These calculated values have been blurred a little, so none is exact

compound	symmetry	case	method	remark	result
zircon, ZrSiO4	-	nearest-neighbour pair of P at a site normally held by Si and the Y_Zr substitutional defect	approximate HSE06	-	transition level above valence band (+1/0) -0.33 eV
monoclinic HfO2	-	fluorine atom at an interstitial site beside strontium in place of one hafnium atom	approximate HSE06	Sr_Hf–F_i(0) can rearrange into a lower defect; the host may rearrange around Sr_Hf–F_i(0); Sr_Hf–F_i can rearrange into a lower defect; the host may rearrange around Sr_Hf(0); the host may rearrange around F_i(0); F_i can rearrange into a lower defect	binding energy (positive if they attract) (between neutral defects) 2.02 eV
BN	P63/mmc	interstitial Sn atom in the +2 charge state, hexagonal	approximate r2SCAN	-	long-range migration barrier (within the (0 0 1) plane) 0.05 eV
beta-Si3N4	P63/m	substitutional carbon on the silicon sublattice beside a C_N substitution	approximate HSE06	-	binding energy when E_F lies at mid-gap 0.98 eV
cubic Y2O3	-	nearest-neighbour pair of the V_O defect and N occupying one O site	approximate HSE06	-	fixed-charge binding energy (q = +4) -0.46 eV
C	Fd-3m	single O atom replacing C with O substituting for C as its nearest neighbour	approximate HSE06	-	transition level above valence band (+1/0) 2.48 eV
HfSiO4	I41/amd	lanthanum substituting for hafnium beside boron at a silicon site	approximate HSE06	-	complex binding energy for total charge -2 -0.61 eV
theta-Al2O3	-	Mg on Al's site next to a vacancy of Al	approximate HSE06	Mg_Al–v_Al(-3) may not be converged; Mg_Al–v_Al can rearrange into a lower defect	transition level for -2/-3 relative to the VBM 2.08 eV
zinc-blende GaAs	-	+1 state of the interstitial Cu atom	approximate r2SCAN	-	migration barrier (in all three dimensions) 0.07 eV
wurtzite GaN	P63mc	In on Ga's site next to a vacancy of N	approximate HSE06	-	binding energy, neutral complex from neutral partners 0.7 eV
bixbyite In2O3	Ia-3	complex of N replacing an O atom and a Zn_In substitution	approximate HSE06	-	stabilization energy of the pair in N_O(+2) + Zn_In(-1) → N_O–Zn_In(+1) 1.43 eV
zinc-blende InP	-	Be_In substitutional defect and Zn occupying one In site side by side	approximate HSE06	the host may rearrange around Be_In–Zn_In(0)	binding energy (positive if they attract) (between neutral defects) 0.36 eV
4H-SiC	P63mc	F_C-P_C complex	approximate HSE06	-	equilibrium binding energy at mid-gap 0.45 eV
monoclinic Ga2O3	-	Fe at a site normally held by Ga directly beside the H interstitial	approximate HSE06	-	+2/+1 thermodynamic level (from VBM) 0.56 eV
quartz-type GeO2	-	substitutional N on the O sublattice next to a vacancy on the O site	approximate HSE06	N_O–v_O(0) has rearranged away from the named sites; N_O–v_O(-1) has rearranged away from the named sites	transition level above valence band (0/-1) 4.07 eV
rhombohedral LaAlO3	-	Pt interstitial in the +2 charge state	approximate HSE06	-	migration barrier (in all three dimensions) 4.03 eV